# A fitted model's guesses for possibly hypothetical materials

When Li₂CdSn₂S₆ [Cc, no. 9] is calculated with ML-r2SCAN, the maximum thickness-mode electromechanical coupling coefficient k_t² is 2.1 %.

We ran ML-r2SCAN+rVV10 and r2SCAN on Sr₁₅TiO₁₇ [P6₃, no. 173] and found that its maximum thickness-mode electromechanical coupling coefficient k_t² is 0.6 %.

When Zn₄Se₃O [P4̄3m, no. 215] is calculated with ML-r2SCAN, the maximum thickness-mode electromechanical coupling coefficient k_t² is 0.4 %.

We ran ML-r2SCAN on B₅C₃N [P6₃mc, no. 186] and found that its maximum thickness-mode electromechanical coupling coefficient k_t² is 0.6 %.

When Ag₂AlYS₄ [P2, no. 3] is calculated with ML-r2SCAN, the maximum thickness-mode electromechanical coupling coefficient k_t² is 1.4 %.

We ran ML-r2SCAN+rVV10 and r2SCAN on KTbGeSe4 [P21] and found that its maximum thickness-mode electromechanical coupling coefficient k_t² is 0.9 %.

We ran ML-r2SCAN on K2Mg3Be3Zn2F18 [P2] and found that its maximum thickness-mode electromechanical coupling coefficient k_t² is 0.2 %.

When Ag₂InLuS₄ [I4̄, no. 82] is calculated with ML-r2SCAN, the maximum thickness-mode electromechanical coupling coefficient k_t² is 1.5 %.

When Ca₂HoTaO₆ [Pc, no. 7] is calculated with ML-r2SCAN, the maximum thickness-mode electromechanical coupling coefficient k_t² is 0.7 %.

When La₄CdOSe₆ [P6₃mc, no. 186] is calculated with ML-r2SCAN and HSE06, the maximum thickness-mode electromechanical coupling coefficient k_t² is 1.2 %.

When dipotassium peroxide (K₂O₂) [P6̄2m, no. 189] is calculated with ML-r2SCAN+rVV10 and r2SCAN, the maximum thickness-mode electromechanical coupling coefficient k_t² is 0.5 %.

We ran ML-r2SCAN on SiPN3 [P21] and found that its maximum thickness-mode electromechanical coupling coefficient k_t² is 0.9 %.

When AgBTe₂ [Pna2₁, no. 33] is calculated with ML-r2SCAN, the maximum thickness-mode electromechanical coupling coefficient k_t² is 0.3 %.

When Er3AlS6 [Cmc21] is calculated with ML-r2SCAN, the maximum thickness-mode electromechanical coupling coefficient k_t² is 0.1 %.

When Ba₂MgAs₂ [Cmc2₁, no. 36] is calculated with ML-r2SCAN+rVV10 and r2SCAN, the maximum thickness-mode electromechanical coupling coefficient k_t² is 2.0 %.

We ran ML-r2SCAN on YNbSeO₅(SeO₃) [Pca2₁, no. 29] and found that its maximum thickness-mode electromechanical coupling coefficient k_t² is 2.5 %.